Machine-learning estimates, not calculations

* Pm-3m Ni3Si(110) on Pm-3m ScPt3(111): ML-r²SCAN+rVV10 work of interfacial separation 4.1 J/m^2